Task: estimate the ML-r2SCAN+rVV10 result for La(111) on YVO4(100) (zircon structure) (remark: this method failed a lab check).
Answer: separation work 1.6 J m-2